ML estimates for known or invented materials

- a-InTaSiGeOx (In:Ta:Si:Ge = 38:37:15:10): ML-r²SCAN+rVV10 (remark: a learned potential made the glass) ΔE_f -2.49 eV per atom
- a-Al-La-Zr-O-N (cation ratio Al:La:Zr = 78:18:4, N/(N+O) = 0.19): ML-r²SCAN+rVV10 (remark: a learned potential made the glass) ΔE_f -2.95 eV per atom
- VNb2GaC2 (P6_3/mmc, No. 194): ML-r2SCAN rigidity modulus 138 GPa
- Ti3AlN(111)/monoclinic MoO2(100) stack, lattice match 2: ML-r²SCAN+rVV10 (remark: this method failed a lab check) work of separation 3.67 J m-2
- CaNi3O8 (C2/c, No. 15), Ca–Ni exchange defect, charge: 0: ML-r2SCAN defect formation energy E_form of a closely spaced antisite pair 3.02 eV
- Ca4TiO5 (Cmcm, No. 63), (010) slab, from the bulk band edges: ML-HSE06 VBM depth below vacuum 2.61 eV
- Sr3Mg3ZrSn5O18 (P2_1/m, No. 11), (101) slab: ML-r2SCAN surface formation energy 1.16 J m-2
- Y2Mo3O12 (Pba2, No. 32), substitutional Ge on the Y site (Ge_Y): ML-r²SCAN with HSE06 band edges (remark: further charges may be stable) (0/1-) acceptor level above the valence band 3.42 eV
- I4/mcm V5Si3(110) on Fd-3m C(110): ML-r²SCAN+rVV10 with HSE06 band edges (remark: this method failed a lab check) electron injection barrier 4.37 eV
- BaMg4Sn3 (P4/mmm): ML-r2SCAN predicted band gap 0.00 eV
- Y3AgO (Pnma, No. 62), (210) slab: ML-r2SCAN work function φ 3.12 eV
- KLa3Lu2Ti2O12 (Pn-3, No. 201): ML-PBE0 electronic contribution to the dielectric constant 4.34